Rough figures, taken from calculations and perturbed at random

approximate HSE06 gives a Sc dopant on a Hf site paired with Cu in an interstitial position in monoclinic HfO₂ an association energy (n-type limit, E_F = E_c, energy cost of separating the pair) of 0.48 eV.